Estimated by a model fitted to DFT

When Ti(0001) on a HfO2(001) (baddeleyite structure) substrate is calculated with ML-estimated r2SCAN+rVV10 (remark: this method failed a lab check: a work of adhesion's change between two substrates), the interface separation energy is 3.02 J m-2.
We ran ML-estimated r2SCAN+rVV10 on a film of V3Sn(110) on Sr2Nb2O7(010) (remark: this method failed a lab check: work of separation) and found that its work of separation per unit area is 2.43 J m-2.
We ran ML-estimated r2SCAN+rVV10 on a film of Ta(111) on YB4(100) and found that its work of separation per unit area is 3.31 J m-2.
When a film of LaGa2(0001) on MoP(0001) is calculated with ML-estimated r2SCAN+rVV10, the work of separation per unit area is 3.95 J m-2.
When a film of Pd2B(101) on Ba3SiO5(110) is calculated with ML-estimated r2SCAN+rVV10 (remark: this method failed a lab check: work of separation), the work of separation per unit area is 1.29 J m-2.
We ran ML-estimated r2SCAN+rVV10 on Fm-3m RbF(100) on Im-3 IrP3(100) and found that its work of separation per unit area is 0.26 J m-2.
We ran ML-estimated r2SCAN+rVV10 on P63/mmc Dy(0001) on Pm-3n Nb3Ge(111) and found that its work of separation per unit area is 3.16 J m-2.
When a film of tetragonal YSi2(001) on SrHfO3(010) is calculated with ML-estimated r2SCAN+rVV10 (remark: this method failed a lab check: work of separation), the work of separation per unit area is 1.29 J m-2.